ML-r2SCAN+rVV10 predicts that SnCrTe4 (P2/m, No. 10) has a resistivity times mean free path along best axis of 21.5 ×10⁻¹⁶ Ω m².
ML-r2SCAN+rVV10 predicts that Cu2TaSi4 (P4mm, No. 99) has an interband ε2 (3 eV) of 20.1.
ML-r2SCAN gives CuZn2ScSe4 (I-42m, No. 121) a hydrostatic bulk modulus of 63 GPa.
ML-r2SCAN gives BaSrMg2 (Fm-3m) a resistivity times mean free path of 18.7 ×10⁻¹⁶ Ω m².
ML-r2SCAN gives LaMg2Pt10Au8 (Amm2) a cohesive energy of 4.72 eV/atom.
ML-r2SCAN predicts that V10ZnGaGe4 (P-3m1, No. 164) has a bulk over shear modulus of 1.65.
ML-r2SCAN and r2SCAN+rVV10 gives HgInPSe (P21212, No. 18) a refractive index of 3.23.
ML-r2SCAN predicts that RhS2Zn (P4/mmm) has a width of hyperbolic range of 0.016 eV.